Rough figures, taken from calculations and perturbed at random

formula; case; theory; result
monoclinic HfO2; Sr on Hf's site next to interstitial Li; approximate HSE06; binding energy (positive if they attract) (Sr_Hf(-2) + Li_i(+1) → Sr_Hf–Li_i(-1)) 0.73 eV
wurtzite GaN; Al on Ga's site next to a vacancy of Ga; approximate HSE06; neutral complex dissociation energy 0.13 eV